Formula & Space group & System & Functional & Remark & Result \\
\hline
melt-quenched amorphous silicon sodium oxide (Na/(Si+Na) = 0.03) & - & - & ML-r2SCAN with HSE06's shift & a learned potential made the glass; this method failed a lab check & predicted Tauc gap energy E$_{T}$ 7.87 eV \\
Hf$_{3}$Ge(100)/CaSe(100) interface & - & - & ML-r2SCAN+rVV10 with HSE06 band edges & this method failed a lab check & n-type Schottky barrier height 0.40 eV \\
trigonal NaSrYBr$_{6}$ & P$\bar{3}$1c & - & ML-r2SCAN+rVV10 & - & predicted energy gap 4.77 eV \\
monoclinic KY$_{3}$Cu$_{2}$Te$_{6}$ & C2/m & - & ML-HSE06 & - & predicted energy gap 1.05 eV \\
LaSI & R-3m & - & ML-r2SCAN and r2SCAN+rVV10 & - & static dielectric constant ε$_{0}$ 9.4 \\
BaPb2S3 & P-3m1 & - & ML-r2SCAN+rVV10 & without LO-TO splitting & highest phonon wavenumber at q = 0 (without LO–TO splitting) 238 1/cm \\
Ag(001) on monazite-structured LaPO$_{4}$(001) & - & - & ML-r2SCAN+rVV10 with HSE06 band edges & - & n-type Schottky barrier height 3.07 eV \\
tetragonal Ti$_{3}$CrNi$_{12}$ & P4/mmm & - & ML-r²SCAN & - & G-modulus 106 GPa \\
monoclinic ZnInGaSe$_{2}$S$_{2}$ & C2 & at 300 K & ML-r²SCAN & - & isotopically pure lattice thermal conductivity 7.6 W m-1 K-1 \\
melt-quenched amorphous AlSiCaO$_{x}$ (Al:Si:Ca = 63:26:11) & - & - & ML-r²SCAN & a learned potential made the glass & ε$_{s}$ 7.5 \\
cubic PdNdAu$_{2}$ & Fm$\bar{3}$m & - & ML-r²SCAN & - & G-modulus 17.9 GPa \\
rhombohedral Ca$_{3}$IrO$_{6}$ & R$\bar{3}$ & - & ML-r²SCAN & - & effective mass of electrons 4.7 m_0 \\
triclinic Fr$_{3}$BiO$_{4}$ & P$\bar{1}$ & - & ML-r2SCAN+U & - & predicted energy gap 1.73 eV \\
hexagonal Cu$_{6}$AgGa & P$\bar{6}$m2 & - & ML-r²SCAN & - & predicted energy gap 0.00 eV \\
Sc21W11Se4S40 & C2 & neutral Sc vacancy, Sc-rich & ML-r²SCAN & - & E$_{form}$ 2.49 eV \\
orthorhombic HoWO$_{4}$Cl & Pnma & - & ML-r²SCAN & without LO-TO splitting & highest phonon wavenumber at q = 0 (without LO–TO splitting) 1024 1/cm \\